Approximate values from a learned model for possibly hypothetical materials (not calculations).

Q: What does ML-r2SCAN+rVV10 give for ReBr3 in R-3m?
A: The slope of Eg versus pressure is -60 meV/GPa.

Task: estimate the ML-r2SCAN result for orthorhombic Ti6Y2B4O21 in Amm2.
Answer: slope of Eg versus pressure 7 meV/GPa

Task: estimate the ML-r2SCAN+rVV10 result for BaCaSe2 in R-3m.
Answer: slope of Eg versus pressure -49 meV/GPa

Q: What does ML-r2SCAN+U give for monoclinic Mg3Cr5P10Pt2S35 in Pm?
A: The slope of Eg versus pressure is -11 meV/GPa.

Q: What does ML-r2SCAN give for SrBiP2RuAu3O14 in P1?
A: The slope of Eg versus pressure is 3 meV/GPa.

Task: estimate the ML-r2SCAN+rVV10 result for orthorhombic ZnHg2Te2S in Cmc21.
Answer: slope of Eg versus pressure 52 meV/GPa

Task: estimate the ML-r2SCAN+U result for monoclinic Cr2CeTlO8 in C2/m.
Answer: slope of Eg versus pressure -80 meV/GPa

Q: What does ML-r2SCAN+U give for trigonal Ni2BaF6 in P-31m?
A: The slope of Eg versus pressure is 5 meV/GPa.

Task: estimate the ML-r2SCAN+rVV10 result for tetragonal Ca3MgSe4 in I-42m.
Answer: slope of Eg versus pressure 30 meV/GPa

Task: estimate the ML-r2SCAN+rVV10 result for SeS2 in P1.
Answer: slope of Eg versus pressure -177 meV/GPa

Task: estimate the ML-r2SCAN result for trigonal AlTlGeO4 in P31c.
Answer: slope of Eg versus pressure -29 meV/GPa

Task: estimate the ML-r2SCAN result for BaY2Ge2O7F2 in P-1.
Answer: slope of Eg versus pressure 40 meV/GPa

Q: What does ML-r2SCAN give for rhombohedral AcTlF6 in R-3?
A: The slope of Eg versus pressure is 16 meV/GPa.

Q: What does ML-r2SCAN+U give for monoclinic Ni3GeV4O16 in C2/m?
A: The slope of Eg versus pressure is 5 meV/GPa.

Q: What does ML-r2SCAN give for tetragonal AgB2S4 in I-42d?
A: The slope of Eg versus pressure is -7 meV/GPa.

Task: estimate the ML-r2SCAN result for rhombohedral HfNiNBr in R-3m.
Answer: slope of Eg versus pressure 7 meV/GPa

Q: What does ML-r2SCAN give for Zn6Sn4P10O35 in Pmn21?
A: The slope of Eg versus pressure is -17 meV/GPa.

Q: What does ML-r2SCAN give for BaCa3F8 in Pm-3m?
A: The slope of Eg versus pressure is 44 meV/GPa.

Q: What does ML-r2SCAN give for triclinic Pr2Na3BaB5Te4O21 in P-1 (remark: 4f levels left out)?
A: The slope of Eg versus pressure is -35 meV/GPa.

Task: estimate the ML-r2SCAN+rVV10 result for triclinic C14H14CdN10 in P-1.
Answer: slope of Eg versus pressure -72 meV/GPa

Task: estimate the ML-r2SCAN result for PdPtGeO6 in P42nm.
Answer: slope of Eg versus pressure 17 meV/GPa

Q: What does ML-r2SCAN give for cubic Y3Se5O14F in Pa-3?
A: The slope of Eg versus pressure is 8 meV/GPa.

Q: What does ML-r2SCAN+U give for rhombohedral Hf3AlF15 in R-3c?
A: The slope of Eg versus pressure is 40 meV/GPa.

Q: What does ML-r2SCAN give for cubic ZnFrF3 in Pm-3m?
A: The slope of Eg versus pressure is 59 meV/GPa.